amorphous Ce42Si26Al17Cd15 oxide; an ML model of a learned potential; density 3.79 g/cm^3
Al0.52Si0.25Sc0.23O1.16N0.31 glass; an ML model of a learned potential; density 3.06 g/cm^3